# ML estimates for real and hypothetical materials

Cu2Ta3S6 [Cmcm], Ta and Cu on each other's sites, charge: 0 by ML-r2SCAN -> energy cost of swapping two nearby atoms 3.48 eV
PtPd [P63/mmc], Pd and Pt on each other's sites, charge: 0 by ML-r2SCAN -> energy cost of swapping two nearby atoms 0.24 eV
hexagonal NbGa2 [P6222], Ga–Nb antisite pair, charge: 0 by ML-r2SCAN -> energy cost of swapping two nearby atoms 2.80 eV
La2WO6 [P212121], W and La on each other's sites, charge: 0 by ML-r2SCAN -> energy cost of swapping two nearby atoms 3.48 eV
rhombohedral MgPb4O8 [R-3m], Mg–Pb antisite pair, charge: 0 by ML-r²SCAN+U -> energy cost of swapping two nearby atoms 0.31 eV
hexagonal LaPt2In3 [P6/mmm], La–Pt antisite pair, charge: 0 by ML-r2SCAN -> energy cost of swapping two nearby atoms 3.51 eV
Chevrel-phase Mo3Se4, Mo–Se antisite pair, charge: 0 by ML-r2SCAN -> energy cost of swapping two nearby atoms 5.61 eV
trigonal Zr3C2Bi2 [P-3m1], Bi–Zr antisite pair, charge: 0 by ML-r2SCAN -> energy cost of swapping two nearby atoms 5.20 eV
orthorhombic HfZrGe4 [Amm2], Ge–Zr antisite pair, charge: 0 by ML-r2SCAN -> energy cost of swapping two nearby atoms 2.70 eV
cubic GaAl3P4 [P-43m], Al–Ga antisite pair, charge: 0 by ML-r²SCAN+rVV10 -> energy cost of swapping two nearby atoms -0.05 eV
tetragonal LaHfSc5Co2 [P4/mmm], La–Co antisite pair, charge: 0 by ML-r2SCAN -> energy cost of swapping two nearby atoms 2.54 eV
AlHf3N2 [P63/mmc], Hf and Al on each other's sites, charge: 0 by ML-r2SCAN -> energy cost of swapping two nearby atoms 2.73 eV